To the reader: each result here is what a machine-learned model estimates the named functional would give, not a calculation or measurement. Some random noise has been added.

The estimated HSE06 interstitial trapping energy (energy before capture minus energy after, neutral charge states throughout) for a complex of one vacancy and two Sb on adjoining lattice sites in silicon with the F_i defect attached is about 2.57 eV.
For a system consisting of Ru(0001) bonded to PdCoO2(01-12) (delafossite structure) with Al impurities at 5.8e14 cm⁻² in between (remark: not checked against measurements), the estimated r2SCAN relaxed interfacial work of separation is 2.05 J/m2.
The estimated r2SCAN value of the interfacial segregation energy for one Pd atom in an interstitial position where Ta5Si3 (relaxed from COD 1528331) meets Ge(001) (remark: an idealized interface) is about -1.7 eV.
Within the estimated HSE06 approximation, the neutral complex binding energy for monolayer MoTe2 with the Li adatom sitting right next to the W_Te substitutional defect takes the value 1.4 eV.
If you need the neutral-state binding energy for a pair of adjacent defects in GeO2 (P3121) comprising P occupying one Ge site and an interstitial Ru atom, estimated HSE06 gives about 0.6 eV.
The table lists the estimated r2SCAN work of adhesion (energy per area to part the interface into relaxed surfaces, leaving the impurity where the energy is lower) for Sn(100) on ruthenium diboride-type OsB2(210) with N impurities at 1.7e14 cm⁻² between them (remark: not checked against measurements) as about 1.3 J/m2.
Estimated HSE06 | a defect pair in HfZrO4 (Pc) with a single Pd atom replacing Hf next to interstitial Al | binding energy (drop in energy from two distant neutral defects to one neutral pair) | 7.2 eV
For reference, the estimated HSE06 binding energy (cost of moving the two defects far apart, all species neutral) for the Ge monovacancy and Mn at an interstitial site side by side in SiGe, ordered as zinc blende (the real alloy is random) is 3.1 eV.
Note that the estimated r2SCAN+rVV10 interfacial work of separation (both surfaces relaxed, impurity retained by the one that binds it more strongly) for the Pt(001)/orthorhombic perovskite-type NaTaO3(120) interface after the addition of Cr at 13.7 atoms per nm² (remark: this method failed a lab check: a work of adhesion's change between two substrates) is 2.3 J/m2.
For the interface between Cr(110) and Sn-ended Zr2SnC(0001) (211 MAX structure) containing 12.2 atoms/nm² of O (remark: this method has passed no lab check, and failed one on pairs that react), we find the estimated r2SCAN+rVV10 film-substrate work of separation (including relaxation, with the impurity remaining on the surface where it is more stable) to be 0.9 J/m².
Applied to the Au interstitial at the interface of ZrSi (FeB type) on Si(110) (remark: an idealized interface), estimated r2SCAN gives the segregation energy per dopant atom as -2.7 eV.
